Learned estimates of DFT results for known or invented materials:

Within ML-r2SCAN, Ba3Al2Zn9FeNi2 (Immm, No. 71) is found to have a reflectance (λ = 450 nm) of 53.6 %.
AgZn4 (Immm, No. 71) was studied in ML-r2SCAN, where its reflectance (λ = 633 nm) equals 82.0 %.
Mg6Zn3Co2Rh (P63/mmc, No. 194) was studied in ML-r2SCAN, where its maximum local spin magnetic moment μ_spin within a sphere equals 1.60 Bohr magnetons.
Within ML-r2SCAN + SOC, AgAlSi3O8 (P-1, No. 2) is found to have a spin splitting of the valence band of 0.00 meV.
Within ML-r2SCAN+U, Sr3FeSbSe7 (I4mm) is found to have a maximum local spin magnetic moment μ_spin within a sphere of 3.68 Bohr magnetons.
Within ML-r2SCAN, K2BaThSe4 (P21/m, No. 11) is found to have a r2SCAN band gap without spin-orbit coupling of 2.23 eV.
Sc3Al5O12 (Ia-3d, No. 230) was studied in ML-r2SCAN, where its highest polar longitudinal optical phonon frequency equals 897 cm^-1.
pyrochlore Nd2Pt2O7 was studied in ML-r2SCAN, where its Debye temperature θD equals 439 K.
Rb2PbZn2F8 (R-3m, No. 166) was studied in ML-r2SCAN + SOC, where its spin splitting of the valence band equals 0.00 meV.
PdCu2Au2Zn2 (C2/m) was studied in ML-r2SCAN, where its unscreened plasma energy of the conduction electrons equals 7.58 eV.
amorphous Zr45K32B23 oxynitride with 14% N was studied in ML-r2SCAN+rVV10 (remark: a learned potential made the glass), where its average number of nearest neighbors per cation equals 5.52.
Pt5O8 (R-3m, No. 166) was studied in ML-r2SCAN+U, where its widest gap in the phonon density of states equals 51 cm^-1.
Within ML-r2SCAN+rVV10, In2GaP3 (I-4m2, No. 119) (absolute temperature 300 K) is found to have a median heat-carrier MFP of 431 nm.
Fe2Nb2Al (R-3m, No. 166) was studied in ML-r2SCAN, where its saturation magnetization equals 0.003 T.
Ti6CrGa5 (Immm, No. 71) was studied in ML-r2SCAN, where its electronic density of states at the Fermi level N(EF) equals 0.593 per eV per atom.
Within ML-r2SCAN shifted to the HSE06 gap, boron arsenate (Cmcm, No. 63) is found to have a zero-frequency electronic refractive index of 1.72.
Zr9Nb7Ga8Fe17Ir3 (Cmmm, No. 65) was studied in ML-r2SCAN, where its energy change from FM to the most stable non-FM ordering equals -24 meV per magnetic atom.
KIn3Mo2O8(OH)6 (R-3m) was studied in ML-r2SCAN, where its frequency of the uppermost LO branch as q → 0 equals 3778 cm^-1.
Pd2MoPt (P4/mmm, No. 123) was studied in ML-r2SCAN, where its Re εr at 633 nm wavelength equals -9.4.
SrBa2Cu (P4/mmm, No. 123) was studied in ML-r2SCAN, where its reflectance (λ = 633 nm) equals 56.8 %.
Within ML-r2SCAN, Cr3PdCu12 (P4/mmm) is found to have a density of states at the Fermi level of 0.353 per eV per atom.
Within ML-r2SCAN, Ru10Zn3In3 (P-62m, No. 189) is found to have a spectral extent of optical hyperbolicity of 0.000 eV.
LaTiNbO6 (P21, No. 4) was studied in ML-r2SCAN, where its ρ_calc equals 5.44 g cm⁻³.
Ca2AuF6 (Cmce, No. 64) was studied in ML-r2SCAN, where its stiffness coefficient c12 equals 60 GPa.
Within ML-r2SCAN, BaSrCaWO6 (F-43m, No. 216) is found to have a centroid of the phonon DOS of 300 cm^-1.
Within ML-r2SCAN, V3Ir2Zn (Cmmm, No. 65) is found to have a reflectance (λ = 633 nm) of 60.2 %.
Within ML-r2SCAN, Pr2MnAs5Ru3Au6 (P-62m) is found to have a mean atomic volume of 18.6 Å³/atom.
LiMg4In2AgSe8 (Amm2, No. 38) was studied in ML-r2SCAN + SOC, where its SOC-corrected r2SCAN band gap equals 1.45 eV.
Zn2Mg3Te5 (C2) was studied in ML-r2SCAN, where its estimated minimum direct energy gap equals 2.48 eV.
Zr6PdAs2 (P-62m, No. 189) was studied in ML-r2SCAN, where its interband part of Im ε(ω) at a photon energy of 1.5 eV equals 31.0.
Within ML-r2SCAN, Y3HfMgGa8Pd6 (P-3, No. 147) is found to have an opaque-surface solar absorptance α_sol of 39.8 %.
Within ML-r2SCAN with HSE06 band edges, Ni vacancy in ScV2NiO7 (Cm) (in the growth that favours it most) (remark: further charges may be stable) is found to have a defect formation energy at the valence band maximum (q = 0) of 1.90 eV.